# Values estimated by a neural network (not simulated directly)

[ML-r2SCAN+rVV10] 41.8Ta₂O₅–28.4TiO₂–22.7GeO₂–7.1ZrO₂ glass (mol%) (remark: a learned potential made the glass): ΔEf = -2.9 eV per atom
[ML-r2SCAN+rVV10] 49.3B₂O₃–50.7SiO₂ glass (mol%) (remark: a learned potential made the glass): ΔEf = -2.7 eV per atom
[ML-r2SCAN+rVV10] 83.7SiO₂–12.8Al₂O₃–3.5K₂O glass (mol%) (remark: a learned potential made the glass): ΔEf = -3.0 eV per atom
[ML-r2SCAN+rVV10] 68.7ZnO–16.3In₂O₃–10.8MgO–4.2Al₂O₃ glass (mol%) (remark: a learned potential made the glass): ΔEf = -1.8 eV per atom
[ML-r2SCAN+rVV10] amorphous Al71H24Mo5 at 1.643 g/cm³ (remark: a learned potential made the glass): ΔEf = 0.1 eV per atom
[ML-r2SCAN] amorphous Ni74P7Ta19 (remark: a learned potential made the glass): ΔEf = -0.2 eV per atom
[ML-r2SCAN+rVV10] 63.8TiO₂–22.7Al₂O₃–13.5PbO glass (mol%) (remark: a learned potential made the glass): ΔEf = -3.1 eV per atom
[ML-r2SCAN+rVV10] Ga₃₉Te₂₂Se₃₉ glass (remark: a learned potential made the glass): ΔEf = -0.4 eV per atom
[ML-r2SCAN+rVV10] Si₀.₆₇Nb₀.₃₃O₂.₀₀₇N₀.₁₀₆ glass (remark: a learned potential made the glass): ΔEf = -2.8 eV per atom
[ML-r2SCAN+rVV10] Ge₂₄W₉Te₆₇ glass (remark: a learned potential made the glass): ΔEf = 0.0 eV per atom
[ML-r2SCAN] glassy Fe₅₄Ni₃₂P₁₄ (remark: a learned potential made the glass): ΔEf = -0.1 eV per atom
[ML-r2SCAN+rVV10] amorphous H19Sr27N34O20 at 2.206 g/cm³ (remark: a learned potential made the glass): ΔEf = -1.5 eV per atom
[ML-r2SCAN+rVV10] amorphous Si89Mg11 oxynitride with 66% N (remark: a learned potential made the glass): ΔEf = -1.6 eV per atom
[ML-r2SCAN+rVV10] amorphous Al67Si16Ba11Y6 oxide (remark: a learned potential made the glass): ΔEf = -3.3 eV per atom
[ML-r2SCAN+rVV10] Sb₁₉Ga₂₆Se₂₉S₂₆ glass (remark: a learned potential made the glass): ΔEf = -0.5 eV per atom
[ML-r2SCAN] glassy Fe₄₂La₂₄B₉Lu₂₅ (remark: a learned potential made the glass): ΔEf = 0.1 eV per atom
[ML-r2SCAN+rVV10] 66.3HfO₂–17.6TeO₂–12.4ZrO₂–3.6Ga₂O₃ glass (mol%) (remark: a learned potential made the glass): ΔEf = -3.2 eV per atom
[ML-r2SCAN+rVV10] amorphous Sb25Ge7Ag6Se62 (remark: a learned potential made the glass): ΔEf = -0.2 eV per atom
[ML-r2SCAN+rVV10] amorphous Zr46Ba39Al15 oxynitride with 16% N (remark: a learned potential made the glass): ΔEf = -3.1 eV per atom
[ML-r2SCAN+rVV10] amorphous As6S57Te28Se9 (remark: a learned potential made the glass): ΔEf = 0.1 eV per atom
[ML-r2SCAN+rVV10] Sc₀.₇₆Lu₀.₂₄O₀.₇₁₉N₀.₅₂₁ glass (remark: a learned potential made the glass): ΔEf = -2.9 eV per atom
[ML-r2SCAN+rVV10] amorphous Ta82Si14Ti4 oxide (remark: a learned potential made the glass): ΔEf = -3.0 eV per atom
[ML-r2SCAN] glassy Zr₆₅Nb₂₀Si₇B₈ (remark: a learned potential made the glass): ΔEf = -0.1 eV per atom
[ML-r2SCAN+rVV10] Hf₀.₄₆Zr₀.₃₉La₀.₁₅O₀.₄₂₈N₀.₉₉₈ glass (remark: a learned potential made the glass): ΔEf = -2.3 eV per atom